Read every value below as a machine-learned estimate of what the stated method would give, not as a calculation or measurement. Some random noise has been added.

Within the ML-estimated r2SCAN+rVV10 approximation, the work of adhesion (energy per area to part the interface into relaxed surfaces, leaving the impurity where the energy is lower) for Nb2O5(111) (B-type pentoxide structure) coated with Os(0001), with 4.0 atoms/nm² of H at the boundary (remark: this method failed a lab check: a work of adhesion's change between two substrates) takes the value about 1.58 J/m2.
ML-estimated HSE06 predicts the full dissociation energy (cost of separating the cluster into a vacancy and individual dopants, all neutral) for the dopant-decorated vacancy BiBeV in Ge to be 2.12 eV.
Within ML-estimated r2SCAN, the energy of segregation (dopant at the optimal interface site minus dopant in the semiconductor) for Te on a host lattice site at the WGe2/Si(111) interface (remark: an idealized interface) comes to about -2.3 eV.
Property: minimum segregation energy (interface minus semiconductor interior, at the most favourable site); system: Rh2Si on Si(110) with the P_Si substitutional defect at the interface (remark: an idealized interface); ML-estimated r2SCAN value: about -1.3 eV.
The ML-estimated HSE06 result for the complex binding energy (sum of the two neutral formation energies minus that of the neutral pair) of Ru occupying one Si site with one Nb atom in an interstitial position as its nearest neighbour in SiGe is 1.8 eV.
Q: What is the ML-estimated HSE06 binding energy for Ru substituting for Ge directly beside one Al atom in an interstitial position in SiGe, ordered as zinc blende (the real alloy is random) (remark: all defects neutral)? A: 2.3 eV.
This section concerns Ge substituting for Si with the Fe-on-Si substitution as its nearest neighbour in Si (Fd-3m), whose neutral complex binding energy in ML-estimated HSE06 is 0.3 eV.
If ML-estimated HSE06 is used for a single Ru interstitial and N substituting for Ge in adjacent positions in the SiGe lattice, the resulting neutral-state binding energy is 2.1 eV.
Q: What is the ML-estimated HSE06 neutral complex binding energy for SiGe containing one Zn atom in an interstitial position and Zr on the Si sublattice as nearest neighbours? A: about 2.7 eV.
